La3Cu4As4 (space group P4/mmm) by ML-r2SCAN -> lowest plasmon 14.2 eV
Ca4GdSe5 (space group R3) by ML-r2SCAN -> reflectance (550 nm) 13.0 %
C14H6BiFB2O4 (space group P-1) by ML-r²SCAN+rVV10 -> elastic constant (C44) 10.7 GPa
CaB2H8 (space group Fddd) by ML-r2SCAN -> elastic constant (C13) 13 GPa